# Predictions of a model fitted to DFT for materials that may not exist (not simulated directly)

When Hf at infinite dilution in W is calculated with ML-r2SCAN meta-GGA, the E_sol relative to the pure solute element is -0.17 eV.